1. Sn6WRu5 in Immm, #71: ML-r2SCAN ε″(633 nm) 19.5
2. BaMgAg2 in I-4m2, #119: ML-r²SCAN+rVV10 ε″(633 nm) 10.0
3. SrHfTi4Ga11Ru5 in Pmmm, #47: ML-r2SCAN ε″(633 nm) 22.6
4. RbLiCu4P2 in P4/nmm, #129: ML-r2SCAN ε″(633 nm) 8.8
5. HfZrWAu in P4mm, #99: ML-r2SCAN ε″(633 nm) 18.2
6. VNiSnAl in F-43m: ML-r2SCAN ε″(633 nm) 17.6
7. Ca2CuAg2Pt3Au2 in P-4m2, #115: ML-r2SCAN ε″(633 nm) 17.5
8. Ni5GaSn3 in P63/mcm, #193: ML-r2SCAN ε″(633 nm) 16.1
9. Ra3Ag3S8 in R-3m, #166: ML-r2SCAN ε″(633 nm) 2.6
10. LaPdRhGe2 in I-4m2, #119: ML-r2SCAN ε″(633 nm) 11.6
11. Y2Mg4Zn in R-3m, #166: ML-r2SCAN ε″(633 nm) 16.2
12. In4Sb3Te6Se in R-3m: ML-r²SCAN+rVV10 ε″(633 nm) 39.1